Estimated by a model fitted to DFT

{"compound": "4H-SiC", "system": "C monovacancy and a single Ga atom replacing C on neighbouring sites", "method": "estimated HSE06", "energy released by the reaction Ga_C(-1) + v_C(-1) → Ga_C–v_C(-2) [eV]": 1.13}
{"compound": "wurtzite AlN", "system": "1NN complex of Zr at a site normally held by Al with Sn substituting for Al", "method": "surrogate HSE06", "association energy for Sn_Al(+1) + Zr_Al(+1) → Sn_Al–Zr_Al(+2) [eV]": -0.55}
{"compound": "monoclinic HfO2", "space_group": "P21/c", "system": "Li_i-O_i complex", "method": "ML-predicted HSE06", "binding energy (positive if they attract) (Li_i(+1) + O_i(-2) → Li_i–O_i(-1)) [eV]": 0.98}
{"compound": "α-Al2O3", "system": "Ag on the Al site next to Ca at an Al site", "method": "surrogate HSE06", "binding energy (positive if they attract) (between neutral defects) [eV]": 0.87}